Estimates from a network trained on simulations for known or invented materials (not calculations).

glassy La$_{0.51}$Ge$_{0.49}$O$_{0.98}$N$_{0.51}$ by ML-DFT (r2SCAN) (remark: a learned potential made the glass) -> predicted bandgap with tail states 2.89 eV
orthorhombic BaAgSn<sub>2</sub> [Cmcm] by ML-DFT (r2SCAN) -> bulk modulus B 45.8 GPa
LaCuS2 [P21/c], Ni on Cu's site by ML-r2SCAN with HSE06 band edges (remark: further charges may be stable) -> acceptor ionization energy (0/-) 1.58 eV
chalcopyrite BeGeP<sub>2</sub>, Al<sub>Ge</sub> by ML-r2SCAN with HSE06 band edges (remark: further charges may be stable) -> acceptor ionization energy (0/-) 0.05 eV
orthorhombic BaIn<sub>2</sub>Se<sub>4</sub> [Cccm] by ML-r2SCAN and r2SCAN+rVV10 -> ε<sub>inf</sub> 5.74
orthorhombic MoO(OH) [Pnma], V<sub>Mo</sub><sup>0</sup>, Mo-rich regime by ML-r2SCAN+U -> formation energy E<sub>f</sub> 2.59 eV
Hf in the Cu matrix (T = 650 K) by ML-DFT (r2SCAN) -> Gibbs energy of GB segregation -0.84 eV
monoclinic Ga<sub>2</sub>SnGeO<sub>7</sub> [P2/m] by ML-hybrid DFT (HSE06) -> ε<sub>inf</sub> 3.64
hexagonal WMoTeSe<sub>3</sub> [P-6m2] by ML-DFT (r2SCAN) -> elastic shear modulus 29.2 GPa
cubic ScPdAs(110) surface [F-43m] by ML-RPBE -> C adsorption energy (RPBE) 2.96 eV
Mo(110)–1L α-In<sub>2</sub>Se<sub>3</sub> (tetrahedral In down) interface by ML-r2SCAN+rVV10 -> rigid work of separation 5.17 J m-2
Pd(111)/Al<sub>2</sub>O<sub>3</sub>(01−12) (corundum type) by ML-r2SCAN+rVV10 with HSE06 band edges -> n-type Schottky barrier 4.69 eV
Cs2FeAs4Ru3 [C2/m] by ML-r2SCAN+rVV10 -> elastic shear modulus 24.9 GPa
tetragonal Fe<sub>3</sub>Mg(104) surface [P4/nmm] by ML-DFT (r2SCAN) -> specific surface energy 1.79 J m-2
cubic Cs(100)/trigonal SiO<sub>2</sub>(01-11) stack by ML-r2SCAN+rVV10 (remark: this method failed a lab check) -> interfacial work of separation 1.29 J m-2
β-Al<sub>0.75</sub>In<sub>0.25</sub>GaO<sub>3</sub>/β-Al<sub>0.25</sub>In<sub>0.5</sub>Ga<sub>1.25</sub>O<sub>3</sub> (substrate: β-Al<sub>0.25</sub>In<sub>0.5</sub>Ga<sub>1.25</sub>O<sub>3</sub>(010)) by an ML model of a dielectric-dependent hybrid with spin–orbit coupling (remark: this method failed a lab check) -> conduction-band offset (β-Al<sub>0.25</sub>In<sub>0.5</sub>Ga<sub>1.25</sub>O<sub>3</sub> minus β-Al<sub>0.75</sub>In<sub>0.25</sub>GaO<sub>3</sub>) -0.69 eV
Sn(100)–1L MoSi<sub>2</sub>N<sub>4</sub> interface by ML-r2SCAN+rVV10 with HSE06 band edges (remark: this method failed a lab check) -> n-type Schottky barrier 0.44 eV
tetragonal NaAu<sub>3</sub>Al<sub>4</sub> [P4/mmm] by ML-DFT (r2SCAN) -> predicted bandgap energy 0.00 eV
Ba2Pd6GaB [R-3m] by ML-DFT (r2SCAN) -> elastic shear modulus 26.0 GPa
CaBi<sub>2</sub>/AlN(000-1) Schottky contact by ML-r2SCAN with HSE06 band edges (remark: this method failed a lab check) -> n-type Schottky barrier 2.61 eV
a-B<sub>0.36</sub>Si<sub>0.34</sub>Ti<sub>0.3</sub>O<sub>1.82</sub> by ML-r2SCAN+rVV10 (remark: a learned potential made the glass) -> ΔE<sub>form</sub> -2.89 eV atom⁻¹
cubic PtAl(100) on top of cubic MgSc<sub>2</sub>S<sub>4</sub>(100) by ML-r2SCAN+rVV10 with HSE06 band edges (remark: this method failed a lab check) -> n-type Schottky barrier 0.44 eV
tetragonal Ca<sub>3</sub>MgAg<sub>2</sub> [P4/mmm] by ML-DFT (r2SCAN) -> predicted bandgap energy 0.00 eV
tetragonal Na<sub>4</sub>UTh<sub>3</sub>S<sub>8</sub> [P4/mmm] by ML-DFT (r2SCAN) -> formation enthalpy -1.88 eV atom⁻¹
tetragonal SrLa<sub>6</sub>Ta<sub>5</sub>N<sub>11</sub>O<sub>6</sub> [I4/mmm] by ML-DFT (r2SCAN) -> predicted bandgap energy 0.64 eV
In<sub>0.0625</sub>Al<sub>0.25</sub>Ga<sub>0.6875</sub>N/In<sub>0.3125</sub>Al<sub>0.1875</sub>Ga<sub>0.5</sub>N (substrate: GaN(10−10)) by ML-HSE06 with spin–orbit coupling (remark: this method failed a lab check) -> conduction-band offset (In<sub>0.3125</sub>Al<sub>0.1875</sub>Ga<sub>0.5</sub>N minus In<sub>0.0625</sub>Al<sub>0.25</sub>Ga<sub>0.6875</sub>N) -0.64 eV
a-Bi<sub>0.83</sub>Ba<sub>0.17</sub>O<sub>1.415</sub> by ML-r2SCAN with HSE06's shift (remark: a learned potential made the glass; this method failed a lab check) -> predicted Tauc gap energy E<sub>T</sub> 2.96 eV
cubic CaPt<sub>3</sub>Se<sub>4</sub> [Pm-3n], V<sub>Se</sub><sup>0</sup>, Se-rich regime by ML-DFT (r2SCAN) -> formation energy E<sub>f</sub> 2.85 eV
tetragonal TiVO<sub>4</sub> [P-42<sub>1</sub>m] by ML-r2SCAN+U -> elastic shear modulus 121 GPa
ThNp3O8 [Pm-3m], (221) surface, from the bulk band edges by ML-DFT (r2SCAN) -> ionization energy 4.53 eV
triclinic Bi<sub>2</sub>OF<sub>4</sub> [P-1] by ML-DFT (r2SCAN) -> hole effective mass 4.6 m0
AuIn<sub>2</sub>(111)–1L GaSe interface by ML-r2SCAN+rVV10 -> rigid work of separation 0.30 J m-2